Estimates, from a fitted model

# ML-estimated thermal conductivity [W/(m K)]; ML-estimated heat of formation [eV/atom]; ML-estimated average volume per atom [Å³]
potassium lutetium silver chloride K$_2$LuAgCl$_6$ = 0.64, -2.10, 27.9
Ag2TiGe3O9 = 1.4, -1.83, 12.62
Dy1 Lu1 O14 Si4 Y1 Yb1 = 3.9, -3.54, 12.76
SrLiGaS3 = 2.0, -1.62, 21.6
cubic magnesium zinc selenide Mg$_{0.2}$Zn$_{0.8}$Se [F$\bar{4}$3m] = 4.8, -0.98, 23.3
Cd4GeO6 = 3.8, -1.51, 13.11
SnS$_{0.93}$Se$_{0.07}$ = 1.1, -0.51, 24.6
O4 Si1 Tb2 Te1 = 2.5, -3.20, 15.25